Rough figures, taken from calculations and perturbed at random

{"formula": "theta-Al2O3", "sg": "C2/m", "case": "1NN complex of Mg at a site normally held by Al with a vacant Al site", "xc": "approximate HSE06", "remark": "Mg_Al–v_Al can rearrange into a lower defect", "E(-1/-2) − E_VBM [eV]": 1.7}
{"formula": "wurtzite GaN", "case": "nearest-neighbor pair of Sn at a Ga site and Cd on the Ga site", "xc": "approximate HSE06", "binding energy for Cd_Ga(0) + Sn_Ga(+1) → Cd_Ga–Sn_Ga(+1) [eV]": 0.52}
{"formula": "monoclinic HfO2", "case": "one La atom in place of a host Hf atom paired with a single W atom replacing Hf at nearest-neighbour distance", "xc": "approximate HSE06", "remark": "the host may rearrange around La_Hf(+2)", "binding energy (positive if they attract) (Fermi level at the host's own trapped hole's level) [eV]": 0.16}
{"formula": "SiC", "sg": "F-43m", "case": "interstitial W diffusion, 3C, charge +1, unpaired electrons: 1", "xc": "approximate HSE06", "activation energy for migration (in all three dimensions) [eV]": 1.61}